MnIn₂Se₃S [P1]; ML-r2SCAN+rVV10; effective mass of a hole (m*h): 1.3 m_0
Ho3SnTe2 [C2/m], (111) surface; ML-DFT (r2SCAN); γ_surf: 0.7 J/m2
ScMoN3 [Pnna], neutral N vacancy, N-rich; ML-DFT (r2SCAN); E_form: 1.5 eV
GaFe₃O₆ [P1̄], Ga_Fe center; an ML model of the study of a defect (r2SCAN, against HSE06's band edges, with one trapped carrier's self-interaction removed) (remark: further charges may be stable); defect formation energy at mid-gap under the most favorable growth conditions: 0.3 eV
Sc₂O₃–InGaAs₂ interface; ML-r2SCAN with hybrid band edges, after melting in r2SCAN (remark: this method failed a lab check); conduction-edge offset (barrier for electrons): 2.7 eV
Sc₂NTeF [I4̄m2]; ML-DFT (r2SCAN); electron effective mass: 0.8 m_0
orthorhombic SiS₂(010)/tetragonal ZnP₂(001) heterostructure; ML-r2SCAN+rVV10 with HSE06 band edges; ΔEv (SiS₂ relative to ZnP₂): -2.0 eV
Y₂TiWO₈ [I4̄]; ML-hybrid DFT (HSE06); electronic contribution to the dielectric constant: 4.2
Pm-3m RuAl(110) on F-43m InP(100), fit 2; ML-r2SCAN+rVV10 (remark: this method failed a lab check); W_sep: 2.9 J/m2
MgGe₂F₆(101̄1) [P3̄]; ML-DFT (r2SCAN); IP: 6.9 eV
amorphous Ni52P16Nb16Au16; ML-DFT (r2SCAN) (remark: a learned potential made the glass); formation energy relative to the pure elements: -0.3 eV per atom
Ge₀.₇Zn₀.₃O₁.₇–1L WS₂ interface; ML-r2SCAN with hybrid band edges (remark: a learned potential made the glass; this method failed a lab check); conduction-edge offset (barrier for electrons): 0.1 eV
NaBa₇(O₂)₈(103) [I4mm]; ML-DFT (r2SCAN); γ_surf: 0.5 J/m2
La₄Zr₃O₁₂ [P1]; ML-DFT (r2SCAN); effective mass of a hole (m*h): 8 m_0
Zr₆C₅N(403̄) [C2/m]; ML-RPBE; adsorption energy of atomic hydrogen at the GGA-RPBE level: -0.3 eV
TiNi2ZnIn4 [Cmm2]; ML-DFT (r2SCAN); unscreened plasma frequency: 3.1 eV
BaZrO₃–LaSc₀.₇₅Ga₀.₂₅O₃ heterointerface (substrate: KTaO₃(001)); an ML model of a dielectric-dependent hybrid + spin-orbit coupling (remark: this method failed a lab check); ΔEc (LaGa₀.₂₅Sc₀.₇₅O₃ relative to BaZrO₃): 1.6 eV
Ba₃CuTa₂O₉ [P3̄m1], Cu_Ta + Ta_Cu antisite pair, charge: 0; ML-DFT (r2SCAN); E_f (close antisite pair): 1.4 eV
Ni(111) on YTaO4(−111) (M′-fergusonite structure); ML-r2SCAN+rVV10 (remark: this method failed a lab check); W_sep: 1.2 J/m2
La₆PdI₁₀ [P1̄]; ML-r2SCAN+rVV10; electron effective mass: 1.7 m_0
Sc3Ir2Zn3 [Cmcm]; ML-DFT (r2SCAN); predicted bandgap: 0.0 eV
Ge₀.₃₉Se₀.₃₆Ti₀.₂₅ glass; ML-DFT (r2SCAN) (remark: a learned potential made the glass); low-frequency dielectric constant: 22
Zr₃In₁₅FeRh₂ [Fm3̄m]; ML-DFT (r2SCAN); formation energy from the elements: -0.3 eV per atom
ZnIr₂Se₄ [Fd3̄m], Al_Zn center, in the growth that favours it most; ML-r2SCAN+rVV10 with HSE06 band edges (remark: further charges may be stable); formation energy with the Fermi level at midgap: 0.7 eV